Estimates, from a fitted model

Each compound, then its ML-estimated bandgap [electron volts]
RbInTe₂ = 1.88
LaCuHI₂Br₂ = 2.94
Cs₂RbBiCl₆ = 3.34
CsInO₂ = 3.49
Ba2SiSe2S2 = 3.38
Ba0.4Ni0.6Li2GeSe4 (I222) = 1.32
Sn₀.₂Pb₀.₉Se₀.₈S₀.₁ = 0.30
SrPd₂O₄ = 0.82
BiH₆LiRb₂ = 2.26
EuCu2Sn0.3Ge0.7Se4 = 1.71
Gd₂Mn₂Se₂O₃ (#139) = 1.60
K₂Cu₀.₁Pd₀.₉Br₄ = 1.64
CaPt₉O₂₀ = 1.36
LuRbTe₃Zn = 1.76
Zn₂GaSiSnSb₅ = 0.66
K₂Cd₀.₄Hg₅.₆S₇ = 1.69
Fe₀.₉Ga₀.₁CO₃ = 3.30
La₃In₉SiO₂₀ = 3.86
Li₅AlMo₂W₂O₁₆ = 3.81
BiCuOS₀.₄Se₀.₆ = 0.90
NiYb₀.₄₈Cr₀.₅₂O₂ = 1.55
Ba₃GaO₄Cl = 4.72
NaAlS₀.₆₅Se₁.₃₅ = 3.56
HfP1.98V0.02O7 = 4.41